Formula & Symmetry & System & Functional & Remark & Result \\
\hline
1L MoSi₂N₄ on a Sb (0001) electrode & - & - & ML-r²SCAN+rVV10 with HSE06 band edges & this method failed a lab check & Schottky barrier to the conduction band 0.59 eV \\
FeScO3 & Cm & at 300 K & ML-DFT-r2SCAN & - & k_L (no isotope scattering) 12.1 W m⁻¹ K⁻¹ \\
Ba₄ZrO₆ & I4/mmm & temperature: 300 & ML-DFT-r2SCAN & - & mean κ_lat at 300 K with no phonon–isotope scattering (r2SCAN phonon BTE) 1.89 W m⁻¹ K⁻¹ \\
NbZn on amorphous SiO2 & - & - & ML-DFT-r2SCAN & a learned potential made the glass; this method failed a lab check & eWF 4.01 eV \\
SiO₂/HfO₂ (amorphous, oxide dipole layer with Be/Ti = 50/50) & - & - & ML-DFT-r2SCAN & a learned potential made the glass; this method failed a lab check; the HfO2 is largely crystalline & ΔV_th 0.030 V \\
F-43m BeTe(111)B on P-31m InSiTe3(0001) & - & - & ML-r²SCAN+rVV10 & this method failed a lab check & W_sep 0.39 J/m^2 \\
NiTi₄N₅(001) surface & I4/m & - & ML-DFT-r2SCAN & - & WF 3.41 eV \\
RbGaTe₂ & I4̄2d & - & ML-r²SCAN+rVV10 & - & hole effective mass m_p* 0.55 m0 \\